Machine-learning estimates, not calculations

When a W-on-In substitution adjacent to an interstitial N atom (W_In–N_i) in c-In2O3 is calculated with ML-estimated HSE06, the binding energy (positive if they attract) (W_In(+3) + N_i(-1) → W_In–N_i(+2)) is 2.31 eV. We ran estimated HSE06 on a Nb-on-Hf substitution adjacent to an interstitial Mn atom (Nb_Hf–Mn_i) in monoclinic HfO2 and found that its binding energy (positive if they attract) (Nb_Hf(0) + Mn_i(-1) → Nb_Hf–Mn_i(-1)) is 0.55 eV.